SnSr/Al₂O₃, interfacial oxygen 4.5 nm⁻² was studied in ML-r2SCAN (remark: a learned potential made the glass; this method failed a lab check), where its metal gate effective work function equals 3.64 eV.
Within ML-r2SCAN, crystalline NbAlN₂/HfO₂ (remark: a learned potential made the glass; this method failed a lab check) is found to have a metal gate effective work function of 3.92 eV.
crystalline OsWC₂/Al₂O₃ was studied in ML-r2SCAN (remark: a learned potential made the glass; this method failed a lab check), where its metal gate effective work function equals 4.36 eV.
largely disordered NbTl/HfSiO₄, interfacial oxygen 4.5 nm⁻² was studied in ML-r2SCAN (remark: a learned potential made the glass; this method failed a lab check), where its metal gate effective work function equals 4.65 eV.
Within ML-r2SCAN, Ti₃Ba/Al₂O₃ (remark: a learned potential made the glass; this method failed a lab check) is found to have a metal gate effective work function of 3.22 eV.
Within ML-r2SCAN, V₃Ir/HfSiO₄ (remark: a learned potential made the glass; this method failed a lab check) is found to have a metal gate effective work function of 4.24 eV.
Within ML-r2SCAN, Zr₃Ta/SiO₂ (remark: a learned potential made the glass; this method failed a lab check) is found to have a metal gate effective work function of 3.67 eV.
WN on amorphous HfO2 was studied in ML-r2SCAN (remark: a learned potential made the glass; this method failed a lab check), where its metal gate effective work function equals 4.08 eV.
TiY/HfO₂, interfacial oxygen 2 nm⁻² was studied in ML-r2SCAN (remark: a learned potential made the glass; this method failed a lab check), where its metal gate effective work function equals 3.32 eV.
Within ML-r2SCAN, Bi/SiO₂ (remark: a learned potential made the glass; this method failed a lab check) is found to have a metal gate effective work function of 4.04 eV.
Within ML-r2SCAN, crystalline NbPd/HfO₂, interfacial oxygen 7 nm⁻² (remark: a learned potential made the glass; this method failed a lab check) is found to have a metal gate effective work function of 4.39 eV.
CdRu/HfO₂, interfacial oxygen 2 nm⁻² was studied in ML-r2SCAN (remark: a learned potential made the glass; this method failed a lab check), where its metal gate effective work function equals 4.38 eV.
Within ML-r2SCAN, Ru₃Sb/SiO₂ (remark: a learned potential made the glass; this method failed a lab check) is found to have a metal gate effective work function of 4.46 eV.
Within ML-r2SCAN, crystalline Cr₃Nb/SiO₂ (remark: a learned potential made the glass; this method failed a lab check) is found to have a metal gate effective work function of 3.93 eV.
WNb/SiO₂ was studied in ML-r2SCAN (remark: a learned potential made the glass; this method failed a lab check), where its metal gate effective work function equals 3.96 eV.
crystalline Ta3NbN4 on amorphous HfSiO4 with 4.5 O/nm² between them was studied in ML-r2SCAN (remark: a learned potential made the glass; this method failed a lab check), where its metal gate effective work function equals 5.02 eV.
CuRe/ZrO₂ was studied in ML-r2SCAN (remark: a learned potential made the glass; this method failed a lab check), where its metal gate effective work function equals 4.09 eV.
Within ML-r2SCAN, crystalline ZrTiN2 on amorphous Al2O3 (remark: a learned potential made the glass; this method failed a lab check) is found to have a metal gate effective work function of 3.21 eV.
crystalline Hf3Ti on amorphous Al2O3 was studied in ML-r2SCAN (remark: a learned potential made the glass; this method failed a lab check), where its metal gate effective work function equals 3.59 eV.
largely disordered PbRu/ZrO₂ was studied in ML-r2SCAN (remark: a learned potential made the glass; this method failed a lab check), where its metal gate effective work function equals 4.19 eV.
crystalline Ru3Zr on amorphous HfO2 with 7 O/nm² between them was studied in ML-r2SCAN (remark: a learned potential made the glass; this method failed a lab check), where its metal gate effective work function equals 4.56 eV.
largely disordered Ca on amorphous SiO2 was studied in ML-r2SCAN (remark: a learned potential made the glass; this method failed a lab check), where its metal gate effective work function equals 2.93 eV.
Within ML-r2SCAN, W₃Cr/HfSiO₄, interfacial oxygen 2 nm⁻² (remark: a learned potential made the glass; this method failed a lab check) is found to have a metal gate effective work function of 4.36 eV.
Within ML-r2SCAN, crystalline MoAlN₂/HfO₂ (remark: a learned potential made the glass; this method failed a lab check) is found to have a metal gate effective work function of 3.68 eV.
Within ML-r2SCAN, crystalline Ag₃Ni/HfSiO₄ (remark: a learned potential made the glass; this method failed a lab check) is found to have a metal gate effective work function of 4.55 eV.
Within ML-r2SCAN, V₃Tc/Al₂O₃ (remark: a learned potential made the glass; this method failed a lab check) is found to have a metal gate effective work function of 3.96 eV.
crystalline V3RhN4 on amorphous HfO2 with 4.5 O/nm² between them was studied in ML-r2SCAN (remark: a learned potential made the glass; this method failed a lab check), where its metal gate effective work function equals 5.39 eV.
Within ML-r2SCAN, crystalline MoTiC₂/Al₂O₃ (remark: a learned potential made the glass; this method failed a lab check) is found to have a metal gate effective work function of 4.17 eV.
Within ML-r2SCAN, crystalline Mo3VN4 on amorphous HfO2 with 7 O/nm² between them (remark: a learned potential made the glass; this method failed a lab check) is found to have a metal gate effective work function of 5.42 eV.
crystalline Zr₃Mg/Al₂O₃ was studied in ML-r2SCAN (remark: a learned potential made the glass; this method failed a lab check), where its metal gate effective work function equals 3.59 eV.
Within ML-r2SCAN, crystalline Zr₃Mg/Al₂O₃, interfacial oxygen 4.5 nm⁻² (remark: a learned potential made the glass; this method failed a lab check) is found to have a metal gate effective work function of 3.48 eV.
Within ML-r2SCAN, La3Al on amorphous ZrO2 with 2 O/nm² between them (remark: a learned potential made the glass; this method failed a lab check) is found to have a metal gate effective work function of 3.51 eV.